Machine-learning estimates, not calculations

formula & symmetry & system & theory & remark & result \\
\hline
baddeleyite-type hafnium oxide & - & Co_{i}–Ti_{Hf} complex & ML-estimated HSE06 & - & E_bind (Ti_{Hf}^{0} + Co_{i}^{2+} -> (Ti_{Hf}–Co_{i})^{2+}, positive means attraction) 0.31 eV \\
HZO & Pc, #7 & Sr_{Hf}–B_{Zr} complex, alloy with ordered site occupancy & ML-predicted HSE06 & shallow levels aren't counted & (0/-) thermodynamic transition level above the valence band edge 1.06 eV \\
alumina & R-3c, #167 & Au_{i} migration, corundum, triply positive & ML-estimated r2SCAN & - & migration barrier 3.01 eV \\
IGZO & P2/m, #10 & Re_{Ga}–B_{In} complex, alloy with ordered site occupancy & surrogate HSE06 & - & E_bind (B_{In}^{0} + Re_{Ga}^{0} -> (B_{In}–Re_{Ga})^{0}, positive means attraction) 0.33 eV \\
wurtzite ZnO & P63mc & B on Zn's site next to Cu on Zn's site & ML-estimated HSE06 & - & E_bind (Fermi level at the conduction band minimum, positive means attraction) 0.51 eV \\
w-aluminum nitride & - & Fe_{i}–V_{Al} complex & surrogate HSE06 & shallow levels aren't counted & (2+/+) thermodynamic transition level above the valence band edge 0.93 eV \\
4H-silicon carbide & - & Ga_{Si}–F_{Si} complex & ML-HSE06 & - & E_bind (F_{Si}^{-} + Ga_{Si}^{-} -> (F_{Si}–Ga_{Si})^{2-}, positive means attraction) 0.04 eV \\
β-Si3N4 & P63/m & Ga on Si's site next to a vacancy of Si & surrogate HSE06 & shallow levels aren't counted & (+/0) thermodynamic transition level above the valence band edge 0.18 eV \\
hexagonal lanthanum oxide & P-3m1, #164 & Ti_{La}–Ti_{La} complex & estimated HSE06 & - & E_bind (Ti_{La}^{-} + Ti_{La}^{-} -> (Ti_{La}–Ti_{La})^{2-}, positive means attraction) 0.22 eV \\
zinc blende ZnTe & - & Fe_{i}–Cr_{i} complex & ML-predicted HSE06 & - & E_bind (Fermi level at the valence band maximum, positive means attraction) -0.38 eV \\
ruthenium & P63/mmc, #194 & vacancy-mediated O diffusion on the Ru sublattice, hcp & surrogate r2SCAN & - & migration barrier 1.53 eV \\
diamond-cubic germanium & - & Sb_{Ge}–Pt_{Ge} complex & ML-predicted HSE06 & - & E_bind (Pt_{Ge}^{2-} + Sb_{Ge}^{+} -> (Pt_{Ge}–Sb_{Ge})^{-}, positive means attraction) 0.71 eV \\
diamond cubic silicon & - & complex formed by a vanadium interstitial defect and a Te substitutional & ML-estimated HSE06 & - & E_bind (Te_{Si}^{+} + vanadium_{i}^{0} -> (Te_{Si}–vanadium_{i})^{+}, positive means attraction) 1.02 eV \\
wurtzite gallium nitride & P63mc, #186 & Na_{Ga}–As_{N} complex & ML-HSE06 & shallow levels aren't counted & (0/-) thermodynamic transition level above the valence band edge 1.2 eV \\
alpha-beryllium oxide & - & Ti_{Be}–In_{Be} complex & estimated HSE06 & - & E_bind (neutral pair from neutral constituents, positive means attraction) 1.12 eV \\
baddeleyite (zirconia) & - & Cu_{i}–S_{O} complex & surrogate HSE06 & shallow levels aren't counted & (4+/2+) thermodynamic transition level below the conduction band edge 3.69 eV \\
TiO2 & I41/amd & In migration by the interstitial mechanism, anatase, charge +1 & ML-predicted r2SCAN & - & migration barrier 0.92 eV \\
alpha-quartz silica & - & K_{i}–V_{O} complex & surrogate HSE06 & - & E_bind (V_{O}^{0} + K_{i}^{0} -> (V_{O}–K_{i})^{0}, positive means attraction) 1.57 eV \\
gallium antimonide-I & - & H_{i}–S_{Sb} complex & ML-estimated HSE06 & shallow levels aren't counted & (2+/0) thermodynamic transition level above the valence band edge 0.11 eV \\
rock salt magnesium oxide & - & S_{O}–C_{O} complex & surrogate HSE06 & - & E_bind (Fermi level in the middle of the gap, positive means attraction) 0.89 eV \\
β-Ga2O3 & C2/m & B on Ga's site next to Ti on Ga's site & ML-HSE06 & - & E_bind (neutral pair from neutral constituents, positive means attraction) 0.14 eV \\
ZrSiO4 & I41/amd & As on O's site next to Sn on Zr's site & surrogate HSE06 & - & E_bind (As_{O}^{2+} + Sn_{Zr}^{0} -> (As_{O}–Sn_{Zr})^{2+}, positive means attraction) 0.71 eV \\
InGaAs2 & P-4m2, #115 & W_{i} migration, ordered zinc-blende, triply positive & ML-HSE06 & - & migration barrier 1.36 eV \\
2H-WS2 & P63/mmc & B on W's site next to Sn on W's site & estimated HSE06 & shallow levels aren't counted & (2-/3-) thermodynamic transition level above the valence band edge 1.17 eV \\